Surrogate-model predictions

compound	functional	remark	result
monoclinic Ga2O3(100) grown on tetragonal InGaAs2(001) [zincblende (100)]	estimated r²SCAN+rVV10	-	work of separation (WoS) 0.6 J m⁻²
hexagonal Hf2S(0001) grown on orthorhombic LaYO3(110)	estimated r²SCAN+rVV10	this method failed a lab check: work of separation	work of separation (WoS) 2.1 J m⁻²
In(101) on NaTaO3(010) (orthorhombic perovskite structure)	estimated r²SCAN+rVV10	this method failed a lab check: a work of adhesion's change between two substrates	interfacial cleavage energy 0.5 J m⁻²
hexagonal Hf(10-10) grown on face-centered cubic Al(111)	estimated r²SCAN+rVV10	-	work of separation (WoS) 3.2 J m⁻²
Pnma MoGe2(001) on Pmc21 AlGaN2(010) [wurtzite (10-10)]	estimated r²SCAN+rVV10	this method failed a lab check: work of separation	work of separation (WoS) 2.1 J m⁻²
Be(0001) on top of LaGaO3(120) (orthorhombic perovskite type)	estimated r²SCAN+rVV10	this method failed a lab check: a work of adhesion's change between two substrates	interfacial cleavage energy 1.5 J m⁻²
monoclinic Ba2Bi2O5(10-1) grown on orthorhombic BaBr2(001)	estimated r²SCAN+rVV10	-	work of separation (WoS) 0.5 J m⁻²
Fm-3m BaF2(111) on F-43m GaP(110)	estimated r²SCAN+rVV10	-	work of separation (WoS) 0.6 J m⁻²
rutile-type IrO2(100) grown on C54 RuAl2(111)	estimated r²SCAN+rVV10	this method failed a lab check: work of separation	work of separation (WoS) 3.6 J m⁻²
L12 VRh3(111) grown on cubic PbTe(100)	estimated r²SCAN+rVV10	this method failed a lab check: work of separation	work of separation (WoS) 2.1 J m⁻²
cubic BP(110) grown on tetragonal Zr3GeO8(101)	estimated r²SCAN+rVV10	-	work of separation (WoS) 1.6 J m⁻²
Fm-3m Xe(111) on Cmcm MgTi2O5(110)	estimated r²SCAN+rVV10	-	work of separation (WoS) 0.2 J m⁻²
tetragonal CdSiAs2(110) grown on α-BaCu2Se2(100)	estimated r²SCAN+rVV10	-	work of separation (WoS) 1.1 J m⁻²
Ca(111) on top of ZrN(110) (rock salt type)	estimated r²SCAN+rVV10	this method has passed no lab check, and failed one on pairs that react	interfacial cleavage energy 2.4 J m⁻²
hexagonal MgTe(10-10) grown on monoclinic Sb2AsS2(20-1)	estimated r²SCAN+rVV10	-	work of separation (WoS) 0.3 J m⁻²
cubic La(100) grown on hexagonal ScB2(0001)	estimated r²SCAN+rVV10	-	work of separation (WoS) 4.3 J m⁻²
monoclinic MoO2(10-1) grown on orthorhombic PbO(100)	estimated r²SCAN+rVV10	this method failed a lab check: work of separation	work of separation (WoS) 0.5 J m⁻²
rhombohedral Al2O3(0001) grown on rhombohedral KTbS2(0001)	estimated r²SCAN+rVV10	-	work of separation (WoS) 0.7 J m⁻²
Na(110) on GeO2(110) (rutile structure)	estimated r²SCAN+rVV10	this method failed a lab check: a work of adhesion's change between two substrates	interfacial cleavage energy 1.5 J m⁻²
monoclinic Zn2V2O7(110) grown on tetragonal LaCuOSe(101)	estimated r²SCAN+rVV10	-	work of separation (WoS) 0.8 J m⁻²
trigonal Ti2O(0001) grown on monoclinic CuAl(001)	estimated r²SCAN+rVV10	-	work of separation (WoS) 3.7 J m⁻²
Fm-3m LuS(100) on P63/mmc Cd(10-11)	estimated r²SCAN+rVV10	-	work of separation (WoS) 1.2 J m⁻²
cubic ZnS(111)B grown on cubic Cs2TeCl6(111)	estimated r²SCAN+rVV10	-	work of separation (WoS) 0.5 J m⁻²
NaCl-type TbAs(100) grown on face-centered cubic Pb(110)	estimated r²SCAN+rVV10	-	work of separation (WoS) 0.7 J m⁻²